1. Sc4IrPdCu2 (R-3m): ML-DFT (r2SCAN) average speed of sound 2.79 km s⁻¹
2. Cu₃Cr₈SnO₁₆ (R3m): ML-DFT (r2SCAN) average speed of sound 3.85 km s⁻¹
3. La2Pt6Si (P-3m1): ML-DFT (r2SCAN) average speed of sound 2.04 km s⁻¹
4. Sr₁₂Sn₈O₂₇ (P1̄): ML-r2SCAN+U average speed of sound 3.79 km s⁻¹
5. Li(Po₂)₄ (R3̄m): ML-DFT (r2SCAN) average speed of sound 1.28 km s⁻¹
6. La5Pt4CuCd15 (I4mm): ML-DFT (r2SCAN) average speed of sound 1.76 km s⁻¹
7. Cs₄MgO₃ (P2₁/c): ML-r2SCAN+rVV10 average speed of sound 1.55 km s⁻¹
8. Nd₂Ga₃SbHO₉F (Cc): ML-DFT (r2SCAN) average speed of sound 3.52 km s⁻¹